Machine-learning estimates, not calculations

Compound & Symmetry & Case & Theory & Remark & Result \\
\hline
hexagonal lanthanum sesquioxide & P-3m1 & pair made of Mn substituting for La and a Mn interstitial defect & ML-estimated hybrid DFT (HSE06) & shallow levels aren't counted & (−2/−3) defect level above the top of the valence band 4.69 eV \\
zinc-blende Si0.5Ge0.5 & F-43m & pair made of O substituting for Si and a Na interstitial defect, modeled as an ordered alloy & estimated hybrid DFT (HSE06) & shallow levels aren't counted & (+1/0) defect level above the top of the valence band 0.6 eV \\
alpha-aluminum(III) oxide & - & pair made of Ga substituting for Al and Sr substituting for Al & ML-estimated hybrid DFT (HSE06) & shallow levels aren't counted & (+1/0) defect level above the top of the valence band 0.8 eV \\
carbon & Fd-3m & pair made of a substitutional Ag impurity and a substitutional vanadium impurity & surrogate hybrid DFT (HSE06) & shallow levels aren't counted & (+1/0) defect level above the top of the valence band 0.71 eV \\
zinc-blende AlAs & F-43m & Be on Al's site next to Mn on Al's site & ML-hybrid DFT (HSE06) & shallow levels aren't counted & (0/−1) defect level above the top of the valence band 0.59 eV \\
ordered Hf0.5Zr0.5O2 & Pc & pair made of Sb substituting for Zr and a Li interstitial defect, modeled as an ordered alloy & ML-hybrid DFT (HSE06) & shallow levels aren't counted & (+2/0) defect level above the top of the valence band 3.73 eV \\
zinc-blende gallium monophosphide & F-43m & pair made of a C interstitial defect and a Li interstitial defect & ML-estimated hybrid DFT (HSE06) & shallow levels aren't counted & (0/−1) defect level above the top of the valence band 1.22 eV \\
beta-gallium sesquioxide & - & pair made of B substituting for Ga and P substituting for O & ML-hybrid DFT (HSE06) & shallow levels aren't counted & (+3/+1) defect level above the top of the valence band 2.15 eV \\